Formula	Space group	Functional	Result
monoclinic In7Al14Li4Ba3As25	Cc	ML-r²SCAN	optical dielectric constant calculated with r2SCAN 9.9
orthorhombic Cu3TbTe3	Pmna	ML-HSE06, on the structure from r2SCAN+rVV10	optical dielectric constant ε∞ calculated with HSE06 11.1
monoclinic Al3Be2Mg2Li3S10	P2_1	ML-r²SCAN	optical dielectric constant calculated with r2SCAN 4.07
trigonal TiCaSiF2	P3m1	ML-r2SCAN and HSE06	high-frequency relative permittivity 11.3
rhombohedral CaMgO2	R-3m	ML-r²SCAN	high-frequency relative permittivity 3.33
rhombohedral SnCdO3	R3c	ML-r²SCAN	optical dielectric constant calculated with r2SCAN 4.63
monoclinic Mn2LiKPoO5	P2_1	ML-HSE	high-frequency relative permittivity 3.58
monoclinic Sr4NaSiS4	P2_1	ML-HSE	high-frequency relative permittivity 4.76
orthorhombic SrTe3S6	Cmc2_1	ML-HSE	high-frequency relative permittivity 10.2
Mg2TeS4	Fdd2	ML-r²SCAN	optical dielectric constant calculated with r2SCAN 8.3
hexagonal Sr5As3O12Br	P6_3/m	ML-r²SCAN	high-frequency relative permittivity 3.01
tetragonal SnAu2MgS4	P-42m	ML-r²SCAN	optical dielectric constant calculated with r2SCAN 6.88
tetragonal Ag2SrAs4O12	P4/nbm	ML-r²SCAN	high-frequency relative permittivity 3.41
tetragonal Ag4Sc4Ca4Te7Se4S	P4/nmm	ML-HSE	high-frequency relative permittivity 8.7
hexagonal Zn2AgBSe4	P6_3/m	ML-r²SCAN	optical dielectric constant calculated with r2SCAN 6.62
rhombohedral SbFe3C4O12	R3	ML-r2SCAN+U and HSE06	high-frequency relative permittivity 3.50
triclinic GeAs2S5	P-1	ML-HSE	high-frequency relative permittivity 5.53
BeZnSi2As4	I-4	ML-r²SCAN	high-frequency relative permittivity 10.3
monoclinic Bi2H16WC11O12	C2/m	ML-r2SCAN+U and HSE06	high-frequency relative permittivity 3.17
rhombohedral ULu6O12	R-3	ML-HSE	high-frequency relative permittivity 3.95
Li3Y4AgSe8	R-3m	ML-r²SCAN	optical dielectric constant calculated with r2SCAN 6.53
tetragonal MgCaSi2P4	I-4	ML-r2SCANh	high-frequency relative permittivity 7.87
tetragonal GaBaAgS3	I-42d	ML-r²SCAN	high-frequency relative permittivity 5.64
triclinic VH10C9N2O3	P-1	ML-HSE	high-frequency relative permittivity 3.02